Surrogate-model predictions for real and hypothetical materials (not first-principles results):

ML-r2SCAN+rVV10 run on Pmmn CuTe(001) on F-43m AlP(110) finished: shortest nearest-neighbour distance across the interface = 3.45 Å
ML-r2SCAN+rVV10 run on cubic InAs (100)/tetragonal Ta2B (101) junction finished: shortest nearest-neighbour distance across the interface = 2.34 Å
ML-r2SCAN+rVV10 run on cubic ScSb (100)/Heusler Co2FeSi (100) junction finished: shortest nearest-neighbour distance across the interface = 2.50 Å
ML-r2SCAN+rVV10 run on body-centered tetragonal In (110)/tetragonal Ba2ZnN2 (001) junction finished: shortest nearest-neighbour distance across the interface = 2.26 Å
ML-r2SCAN+rVV10 run on wurtzite-derived Zn2PN3 (100)/cubic YN (100) junction finished: shortest nearest-neighbour distance across the interface = 2.10 Å
ML-r2SCAN+rVV10 run on tetragonal Bi2OS2 (001)/orthorhombic PtGeSe (010) junction finished: shortest nearest-neighbour distance across the interface = 3.05 Å
ML-r2SCAN+rVV10 run on orthorhombic ScSi (001)/orthorhombic LaFeO3 (100) junction finished: shortest nearest-neighbour distance across the interface = 1.85 Å
ML-r2SCAN+rVV10 run on L12 Ni3Si (100)/4H SiC (10-10) junction, coincidence cell 3 finished: shortest nearest-neighbour distance across the interface = 1.94 Å